Surrogate-model predictions

{"compound": "Fm-3m NbC(100)/Fm-3m Ar(110)", "method": "ML-estimated r2SCAN+rVV10", "remark": "this method failed a lab check: work of separation", "ideal work of separation [J/m²]": 0.23}